Estimated by a model fitted to DFT

| Formula | Space group | Case | Functional | Remark | Result |
|---|---|---|---|---|---|
| argutite (GeO2) | - | As on Ge's site next to Li on Ge's site | ML-predicted HSE06 | shallow levels aren't counted | +1/0 thermodynamic level below the CBM 3.14 eV |
| ZrO2 | - | interstitial Al atoms in the +3 charge state, monoclinic | ML-estimated r2SCAN | - | activation energy for migration 2.19 eV |
| B4 ZnO | - | interstitial Co atom with substitutional Ga on the Zn site as its nearest neighbour | ML-HSE06 | shallow levels aren't counted | position of the +3/+2 level above the VBM 0.74 eV |
| GaN | - | +1 state of I_i, wurtzite | ML-estimated r2SCAN | - | kinetic barrier to long-range diffusion 1.22 eV |
| α-quartz SiO2 | - | nearest-neighbor pair of an extra, interstitial K atom and Na at a Si site | ML-estimated HSE06 | - | binding energy with pair and constituents neutral 8.14 eV |
| β-Ga2O3 | C2/m | B_Ga substitutional defect adjacent to substitutional C on the O site | ML-estimated HSE06 | - | binding energy (attraction positive) for B_Ga(+1) + C_O(+4) → B_Ga–C_O(+5) 1.55 eV |
| α-Al2O3 | - | nearest-neighbour configuration of Ta occupying one Al site and the Ge-on-Al substitution | ML-HSE06 | - | energy lowering upon pairing, Ge_Al(+1) + Ta_Al(+2) → Ge_Al–Ta_Al(+3) -0.82 eV |
| silicon | - | F on Si's site next to Ge on Si's site | estimated HSE06 | shallow levels aren't counted | 0/-1 level, VBM-referenced 0.97 eV |
| zinc-blende SiGe | F-43m | complex of a C atom occupying a Ge site and a Si vacancy, an ordered alloy | ML-predicted HSE06 | shallow levels aren't counted | energy of the +1/0 transition above the valence band top 0.04 eV |
| wurtzite BeO | - | nearest-neighbor pair of lanthanum on the beryllium site and an arsenic atom occupying an oxygen site | ML-HSE06 | shallow levels aren't counted | transition level below conduction band (+2/+1) 7.28 eV |
| ferroelectric orthorhombic HfO2 | - | Si_Hf-Li_i complex | ML-estimated HSE06 | - | binding energy (positive if they attract) (Si_Hf(0) + Li_i(+1) → Si_Hf–Li_i(+1)) 0.9 eV |
| wurtzite AlN | - | substitutional Li on the Al sublattice next to a Mn atom occupying an Al site | ML-estimated HSE06 | - | binding energy with pair and constituents neutral 1.6 eV |